Within ML-r2SCAN+rVV10, amorphous SnO2–SiO2–ZnO–In2O3 (42.9 mol% SnO2, 33.5 mol% SiO2, 18.8 mol% ZnO, 4.7 mol% In2O3) (remark: a learned potential made the glass) is found to have a formation energy of -2.11 eV/atom.
amorphous Ge36Te20Se44 (at.%) was studied in ML-r2SCAN+rVV10 (remark: a learned potential made the glass), where its formation energy equals -0.10 eV/atom.
amorphous Ta82Co18 oxide was studied in ML-r2SCAN+rVV10 (remark: a learned potential made the glass), where its formation energy equals -2.91 eV/atom.
amorphous SiO2–Al2O3–TiO2–B2O3 (68.2 mol% SiO2, 8.7 mol% Al2O3, 16.2 mol% TiO2, 6.9 mol% B2O3) was studied in ML-r2SCAN+rVV10 (remark: a learned potential made the glass), where its formation energy equals -2.98 eV/atom.
Within ML-r2SCAN, amorphous Fe58Zr26Ta6W10 (remark: a learned potential made the glass) is found to have a formation energy of 0.14 eV/atom.
Within ML-r2SCAN+rVV10, amorphous Ge27As26Sb47 (at.%) (remark: a learned potential made the glass) is found to have a formation energy of 0.13 eV/atom.
Within ML-r2SCAN+rVV10, amorphous TeO2–B2O3–SiO2 (57.3 mol% TeO2, 22 mol% B2O3, 20.7 mol% SiO2) (remark: a learned potential made the glass) is found to have a formation energy of -1.84 eV/atom.
Within ML-r2SCAN+rVV10, amorphous Bi55Ca38Hf7 oxide (remark: a learned potential made the glass) is found to have a formation energy of -2.11 eV/atom.
amorphous SiO2–TiO2–La2O3 (72.7 mol% SiO2, 20.3 mol% TiO2, 7 mol% La2O3) was studied in ML-r2SCAN+rVV10 (remark: a learned potential made the glass), where its formation energy equals -3.13 eV/atom.
Within ML-r2SCAN+rVV10, amorphous TiO2–HfO2–La2O3 (60.3 mol% TiO2, 27.9 mol% HfO2, 11.7 mol% La2O3) (remark: a learned potential made the glass) is found to have a formation energy of -3.56 eV/atom.
amorphous As35Sb4Te61 (at.%) was studied in ML-r2SCAN+rVV10 (remark: a learned potential made the glass), where its formation energy equals 0.12 eV/atom.
Within ML-r2SCAN+rVV10, amorphous Ge19Te33Se48 (at.%) (remark: a learned potential made the glass) is found to have a formation energy of -0.06 eV/atom.
amorphous Ni93Mo4Zn3 (at.%) was studied in ML-r2SCAN (remark: a learned potential made the glass), where its formation energy equals 0.12 eV/atom.
Within ML-r2SCAN, amorphous Zr61Co14B21C4 (at.%) (remark: a learned potential made the glass) is found to have a formation energy of -0.22 eV/atom.
amorphous In24Ge47Se29 (at.%) was studied in ML-r2SCAN+rVV10 (remark: a learned potential made the glass), where its formation energy equals -0.15 eV/atom.
Within ML-r2SCAN+rVV10, amorphous C71H10Si19 at 3.136 g/cm³ (remark: a learned potential made the glass) is found to have a formation energy of 0.51 eV/atom.
Within ML-r2SCAN+rVV10, amorphous La2O3–Ga2O3 (93 mol% La2O3, 7 mol% Ga2O3) (remark: a learned potential made the glass) is found to have a formation energy of -3.56 eV/atom.
amorphous S53Te47 was studied in ML-r2SCAN+rVV10 (remark: a learned potential made the glass), where its formation energy equals 0.15 eV/atom.
amorphous Si54Te46 oxide was studied in ML-r2SCAN+rVV10 (remark: a learned potential made the glass), where its formation energy equals -2.07 eV/atom.
Within ML-r2SCAN+rVV10, amorphous ZrO2–HfO2–MgO (60 mol% ZrO2, 20 mol% HfO2, 20 mol% MgO) (remark: a learned potential made the glass) is found to have a formation energy of -3.57 eV/atom.
amorphous La0.45Hf0.37Sc0.18O0.76N0.62 was studied in ML-r2SCAN+rVV10 (remark: a learned potential made the glass), where its formation energy equals -2.77 eV/atom.
Within ML-r2SCAN+rVV10, amorphous Al0.76Mg0.24O0.78N0.4 (remark: a learned potential made the glass) is found to have a formation energy of -2.47 eV/atom.
amorphous Ti14Se49S37 was studied in ML-r2SCAN+rVV10 (remark: a learned potential made the glass), where its formation energy equals -0.29 eV/atom.
amorphous Sn13Ge25Sb14Se48 (at.%) was studied in ML-r2SCAN+rVV10 (remark: a learned potential made the glass), where its formation energy equals -0.16 eV/atom.
amorphous SiO2–Li2O (84.4 mol% SiO2, 15.6 mol% Li2O) was studied in ML-r2SCAN+rVV10 (remark: a learned potential made the glass), where its formation energy equals -2.88 eV/atom.
amorphous In2O3–Al2O3–SnO2 (48.3 mol% In2O3, 24.1 mol% Al2O3, 27.6 mol% SnO2) was studied in ML-r2SCAN+rVV10 (remark: a learned potential made the glass), where its formation energy equals -2.16 eV/atom.
Within ML-r2SCAN+rVV10, amorphous Al2O3–HfO2–Ta2O5 (71.7 mol% Al2O3, 23 mol% HfO2, 5.3 mol% Ta2O5) (remark: a learned potential made the glass) is found to have a formation energy of -3.28 eV/atom.
Within ML-r2SCAN+rVV10, amorphous Ga64Si23In13 oxide (remark: a learned potential made the glass) is found to have a formation energy of -2.20 eV/atom.
amorphous Hf0.72Si0.28O1.69N0.21 was studied in ML-r2SCAN+rVV10 (remark: a learned potential made the glass), where its formation energy equals -3.25 eV/atom.
amorphous TiO2–Nb2O5–SiO2–ZrO2 (33 mol% TiO2, 13.6 mol% Nb2O5, 26.1 mol% SiO2, 27.3 mol% ZrO2) was studied in ML-r2SCAN+rVV10 (remark: a learned potential made the glass), where its formation energy equals -3.18 eV/atom.
amorphous Co76Pd24 (at.%) was studied in ML-r2SCAN (remark: a learned potential made the glass), where its formation energy equals 0.14 eV/atom.
Within ML-r2SCAN+rVV10, amorphous ZrO2–GeO2 (65 mol% ZrO2, 35 mol% GeO2) (remark: a learned potential made the glass) is found to have a formation energy of -2.98 eV/atom.